Machine-learning estimates:

[ML-r2SCAN] Sc4Cu2AgGa (R-3m): modulus of rigidity = 41 GPa
[ML-r2SCAN] Gd2TiNiGe2 (I4mm): formation energy per atom = -0.8 eV/atom
[ML-PBEsol] Pd2Zn3Al5 (P4mm): predicted energy band gap = 0.0 eV
[ML-HSE06] AgVOF4 (P21/c), (100) surface, from the bulk band edges: valence band maximum below the vacuum level = 8.2 eV
[ML-r2SCAN] Y9Hf5NbRu7Rh3 (P-4m2): formation energy per atom = -0.6 eV/atom
[ML-r2SCAN+rVV10] selenium disulphide (SeS2) (P-3m1): m_h = 0.5 mₑ
[ML-r2SCAN with HSE06 band edges] strontium carbodiimide (SrCN2) (R-3m), Li atom occupying a Sr lattice site (Li_Sr) (remark: further charges may be stable): (0/-1) level relative to the valence band maximum = 1.1 eV
[ML-r2SCAN] CdIrF6 (R-3), (01-12)-oriented surface, from the bulk band edges: valence band maximum below the vacuum level = 7.4 eV
[an ML model of a learned potential] a-Si0.73Sr0.27O1.73: mass density = 2.9 g cm⁻³
[ML-r2SCAN] KBaGa3O6 (P21): formation energy per atom = -2.3 eV/atom
[ML-r2SCAN] B17Fe56Ti21Zr6 metallic glass (remark: a learned potential made the glass): mass density = 6.6 g cm⁻³
[ML-r2SCAN] La2Mo3O8S2 (Pnnm): m_h = 2.7 mₑ
[ML-HSE06+SOC] InP0.5As0.5/CdSe interface (substrate: GaAs0.258Sb0.742(001)) (remark: this method failed a lab check): conduction band discontinuity ΔE_c (positive if higher in CdSe) = 0.0 eV
[ML-HSE06] ZnTiSO6 (P-31c): predicted energy band gap = 3.9 eV
[ML-r2SCAN] scandium monosilicate (Sc2SiO5) (Amm2): optical dielectric constant = 3.5
[ML-HSE06] Na2CeSbS4 (P2/m): predicted energy band gap = 1.9 eV
[ML-r2SCAN] Na3Co4Sb4 (I-43m): electrical resistivity at 300 K = 75 micro-ohm cm
[ML-r2SCAN+rVV10] a-Si0.47Zn0.22B0.19Y0.12O1.625 (remark: a learned potential made the glass): elastic modulus = 67 GPa
[ML-r2SCAN] Lu on an a-HfSiO4 substrate (remark: a learned potential made the glass; this method failed a lab check): EWF = 3.7 eV
[ML-r2SCAN with HSE06 band edges] film of Fe3Si on InGaAs2(110) (remark: this method failed a lab check): E_c − E_F at the interface = -0.2 eV
[an ML model of a learned potential] amorphous Si65Ta35 oxynitride with 14% N: mass density = 4.1 g cm⁻³
[ML-RPBE] CaCu (R-3m), (0001)-oriented surface: CO adsorption energy using the revised PBE functional of Hammer, Hansen and Nørskov = -0.6 eV
[ML-r2SCANh] Cu4Ga2O5 (Pc): formation energy per atom = -1.2 eV/atom
[ML-r2SCAN+rVV10] PbTiO3(210) (P4mm)/B6P(10-11) (R-3m), coincidence cell 2 (remark: this method failed a lab check): work of separation per unit area = 2.4 J/m2
[ML-r2SCANh] Mg14CdZnO16 (P4/mmm): static dielectric constant κ = 11
[ML-r2SCAN with HSE06's shift] a-Si0.93Hf0.07OxNy (N/(N+O) = 0.42) (remark: a learned potential made the glass; this method failed a lab check): predicted Tauc gap energy E_T = 4.5 eV
[ML-r2SCAN with HSE06's shift] a-S20Sb14Se7Te59 (remark: a learned potential made the glass; this method failed a lab check): predicted Tauc gap energy E_T = 0.6 eV
[ML-r2SCAN] Sb3AlP4 (P-43m), Al–Sb antisite pair, charge: 0: formation energy of a close antisite pair = 1.0 eV
[ML-r2SCAN] LaYSiAg2MoS8 (P21/m): compression modulus = 57 GPa
[ML-r2SCAN] Sr8Nb7O24 (P-3m1): compression modulus = 162 GPa
[ML-r2SCAN] NaAgF2 (P3m1): average linear thermal expansion coefficient at 300 K = 25 10⁻⁶/K
[ML-r2SCAN+rVV10] HoAuSeS (P3m1), (11-20)-oriented surface: E_surf = 0.6 J/m2